Estimated by a model fitted to DFT

{"compound": "NbSb2(10-1) on a Ru(10-10) substrate", "method": "surrogate r2SCAN+rVV10", "separation work [J/m^2]": 2.86}
{"compound": "ThRh3(100) on a Pt2Si(112) substrate", "method": "surrogate r2SCAN+rVV10", "separation work [J/m^2]": 3.79}
{"compound": "Cu(110) on an In(001) substrate", "method": "surrogate r2SCAN+rVV10", "separation work [J/m^2]": 2.25}
{"compound": "YH2(111) on an AlF3(0001) substrate", "method": "surrogate r2SCAN+rVV10", "remark": "this method failed a lab check: work of separation", "separation work [J/m^2]": 0.67}
{"compound": "WSi2(001) on a CaMg2Sb2(0001) substrate", "method": "surrogate r2SCAN+rVV10", "remark": "this method failed a lab check: work of separation", "separation work [J/m^2]": 1.31}
{"compound": "PdCoO2(0001) on a Fe3Si(111) substrate", "method": "surrogate r2SCAN+rVV10", "separation work [J/m^2]": 4.69}
{"compound": "AgMg(110)/NaTaO3(001) stack", "method": "surrogate r2SCAN+rVV10", "remark": "this method failed a lab check: a work of adhesion's change between two substrates", "ideal work of separation (W_sep) [J/m^2]": 1}
{"compound": "Pnma NiGe(001) on Fd-3m Bi2Ru2O7(100)", "method": "surrogate r2SCAN+rVV10", "separation work [J/m^2]": 2.35}
{"compound": "MgTe2(100) on a Sc4C3(100) substrate", "method": "surrogate r2SCAN+rVV10", "separation work [J/m^2]": 2.3}
{"compound": "CrN(100) on a PbTe(100) substrate", "method": "surrogate r2SCAN+rVV10", "separation work [J/m^2]": 0.68}
{"compound": "Sr3SnO(110) on a Ti2AlN(0001) substrate", "method": "surrogate r2SCAN+rVV10", "separation work [J/m^2]": 1.43}
{"compound": "CrSb(10-10) on a ZrN(100) substrate", "method": "surrogate r2SCAN+rVV10", "separation work [J/m^2]": 1.48}